Machine-learning estimates, not calculations

Q: What does ML-estimated r2SCAN give for Se substituting O and migrating via a O vacancy [+2] in Al2O3 (corundum)?
A: The activation energy for migration is 2.65 eV.